Estimated by a model fitted to DFT

ML-r2SCAN+rVV10 gives the hexagonal La (0001)/cubic AlP (110) interface (remark: this method failed a lab check: work of separation) a work of separation of 1.87 J/m².
ML-r2SCAN+rVV10 gives F-43m CdTe(111)B on P63mc BeO(0001)A a work of separation of 0.66 J/m².
ML-r2SCAN+rVV10 gives the tetragonal V3B2 (201)/orthorhombic CaZrO3 (001) interface (remark: this method failed a lab check: work of separation) a work of separation of 2.62 J/m².
ML-r2SCAN+rVV10 predicts that P6/mmm CoSn(0001) on P-31c Ti3O(0001) has a work of separation of 5.11 J/m².
ML-r2SCAN+rVV10 gives the monoclinic Pb2O3 (10-1)/rock-salt NiO (100) interface a work of separation of 1.12 J/m².
ML-r2SCAN+rVV10 predicts that Fm-3m Ba2MgWO6(100) on Pm-3m KZnF3(100) has a work of separation of 2.15 J/m².
ML-r2SCAN+rVV10 gives the rhombohedral MoB2 (10-14)/trigonal Ta2C (0001) interface a work of separation of 5.18 J/m².
ML-r2SCAN+rVV10 gives the full-Heusler Co2MnAl (100)/tetragonal VNi3 (101) interface a work of separation of 4.91 J/m².
ML-r2SCAN+rVV10 gives the hexagonal ZnS (10-10)/trigonal SrZn2As2 (0001) interface a work of separation of 0.56 J/m².
ML-r2SCAN+rVV10 predicts that P4/mmm CuAu(001) on I-42d CuGaTe2(110) (remark: this method failed a lab check: work of separation) has a work of separation of 1.66 J/m².
ML-r2SCAN+rVV10 predicts that Cu3Au(111) on Sr-ended SrZrO3(101) (orthorhombic perovskite structure) (remark: this method failed a lab check: a work of adhesion's change between two substrates) has a work of separation of 1.26 J/m².
ML-r2SCAN+rVV10 gives the body-centered cubic Ta (110)/trigonal CaCd2P2 (10-11) interface (remark: this method failed a lab check: work of separation) a work of separation of 2.64 J/m².
ML-r2SCAN+rVV10 predicts that the tetragonal HfH2 (112)/fcc Cu (100) interface has a work of separation of 2.3 J/m².
ML-r2SCAN+rVV10 gives the tetragonal InGaAs2 (112) [zincblende (110)]/cubic KMgF3 (100) interface a work of separation of 0.29 J/m².
ML-r2SCAN+rVV10 predicts that Pm-3m ThTe(111) on Pm-3m ZrIr3(100) has a work of separation of 4.14 J/m².
ML-r2SCAN+rVV10 gives the tetragonal BaWO4 (001)/orthorhombic Pb2OClF (010) interface a work of separation of 0.53 J/m².
ML-r2SCAN+rVV10 predicts that the cubic CsF (100)/cubic MgRh2O4 (100) interface has a work of separation of 1.13 J/m².
ML-r2SCAN+rVV10 predicts that the NaCl-type InTe (110)/orthorhombic AuSn4 (001) interface has a work of separation of 0.7 J/m².
ML-r2SCAN+rVV10 predicts that Im-3m Ta(110) on Pnma PdGe(101) has a work of separation of 3.99 J/m².
ML-r2SCAN+rVV10 predicts that the orthorhombic Cu3Sn (100)/hexagonal NbB2 (0001) interface has a work of separation of 3.73 J/m².
ML-r2SCAN+rVV10 gives the cubic RuAl (110)/cubic GaAs (110) interface (remark: this method failed a lab check: work of separation) a work of separation of 2.22 J/m².
ML-r2SCAN+rVV10 predicts that Fm-3m ThN(100) on C2221 Y3TaO7(100) (remark: this method failed a lab check: work of separation) has a work of separation of 1.65 J/m².
ML-r2SCAN+rVV10 predicts that the orthorhombic CuSbS2 (001)/monoclinic Ba2ZnO3 (001) interface has a work of separation of 0.83 J/m².
ML-r2SCAN+rVV10 gives the cubic Laves phase NdMg2 (111)/face-centered cubic Au (100) interface a work of separation of 2.97 J/m².
ML-r2SCAN+rVV10 gives the hexagonal TaB2 (0001)/rhombohedral KErTe2 (10-14) interface (remark: this method failed a lab check: work of separation) a work of separation of 1.53 J/m².
ML-r2SCAN+rVV10 gives the defect chalcopyrite ZnIn2Te4 (100)/cubic CaO (100) interface a work of separation of 0.27 J/m².
ML-r2SCAN+rVV10 predicts that the hexagonal MoSe2 (0001)/monoclinic Bi2O3 (010) interface has a work of separation of 0.25 J/m².
ML-r2SCAN+rVV10 gives the cubic CaS (100)/cubic BaTe (100) interface a work of separation of 0.39 J/m².
ML-r2SCAN+rVV10 gives Fm-3m PrH2(111) on C2/m Ni3Sn4(100) a work of separation of 2.13 J/m².
ML-r2SCAN+rVV10 predicts that the cubic InAs (100)/tetragonal SnO (001) interface has a work of separation of 0.34 J/m².
ML-r2SCAN+rVV10 predicts that Pnma PdSi(101) on P21/c SrBiO3(010) (remark: this method failed a lab check: work of separation) has a work of separation of 2.1 J/m².
ML-r2SCAN+rVV10 gives the hexagonal MoP (10-11)/cubic YPd3 (110) interface a work of separation of 3.51 J/m².